Estimated by a model fitted to DFT

Compound & Space group & System & Functional & Remark & Result \\
\hline
3C-SiC & F-43m & interstitial C next to interstitial Cl & surrogate HSE06 & - & binding energy in the neutral charge state 2.68 eV \\
C & Fd-3m & Al_C-Sb_C pair & estimated HSE06 & shallow levels aren't counted & ε(+1/0) − E_V 1.77 eV \\
α-quartz SiO2 & P3221 & As_Si substitutional defect as a nearest neighbour of Cu substituting for Si & ML-estimated HSE06 & shallow levels aren't counted & transition level above valence band (-1/-2) 4.39 eV \\
zircon-type HfSiO4 & - & C replacing a Hf atom next to La at a Hf site & ML-estimated HSE06 & shallow levels aren't counted & (-1/-3) level measured from the valence band maximum 5.1 eV \\